Estimates for ideal, clean interfaces

[estimated r2SCAN+rVV10] hexagonal Ru(101̄1)/orthorhombic Y₃TaO₇(110) interface (remark: this method failed a lab check: work of separation): ideal work of separation (W_sep) = 1.97 J/m²
[estimated r2SCAN+rVV10] rutile-type RuO₂(100)/cubic NdSe(100) interface: ideal work of separation (W_sep) = 2.89 J/m²
[estimated r2SCAN+rVV10] cubic YN(100)/orthorhombic Sr₃GeO(100) interface: ideal work of separation (W_sep) = 0.56 J/m²
[estimated r2SCAN+rVV10] rhombohedral Ni₃C(011̄2)/cubic YPd₃(111) interface: ideal work of separation (W_sep) = 3.47 J/m²